Source of all values: a machine-learned model estimating the named method's output, not calculations or measurements. Some random noise has been added.

With the estimated r2SCAN functional, the segregation energy per dopant atom for the tungsten interstitial at the interface between TiAl3 (D022) and Si(001) (remark: an idealized interface) works out to -2.52 eV.
Estimated r2SCAN | the Mg(0001)/CrB-type YSi(010) stack with 13.2 atoms/nm² of boron between the layers (remark: not checked against measurements) | relaxed work of separation (cost per unit area of detaching the film, with the impurity on the more favourable face) | 1.9 J m⁻²
At the estimated r2SCAN level, the segregation energy per atom (most stable interface position minus a position inside the semiconductor) for the Cu_i defect at the YGe/Si(110) interface (remark: an idealized interface) is -1.7 eV.
For the O-Fe pair (O_C–Feᵢ) in 4H-SiC (P6₃mc, No. 186), estimated HSE06 gives the binding energy (positive if they attract) (between neutral defects) as 2.4 eV.
Modelling a pair made of a Sc substitutional and interstitial Mn in diamond cubic silicon with estimated HSE06, one finds that the E_bind for neutral defects (positive means attraction) is 1.73 eV.
We report the estimated HSE06 full dissociation energy (cost of separating the cluster into a vacancy and individual dopants, all neutral) for a cluster of two Bi and two C substituted next to a vacancy in diamond cubic Si (Fd-3m) as 5.09 eV.
For a Pt–Ru defect pair (Pt$_{i}$–Ru$_{Si}$) in zinc-blende SiGe (alloy in an ordered configuration), the estimated HSE06 complex binding energy (neutral pair from neutral constituents, positive means attraction) is 1.5 eV.
In this work, the binding energy (> 0 is attractive) for neutral pair from neutral constituents for the platinum-palladium pair (Pt_Si–Pd_i) in zinc-blende SiC at the estimated HSE06 level is 2.7 eV.
Estimated r2SCAN | zinc at a site normally held by Si at the interface of CoSi2 (fluorite type) on Si(111) (remark: an idealized interface) | interfacial segregation energy (energy at the preferred interface site, taking the semiconductor interior as zero) | -1.61 eV
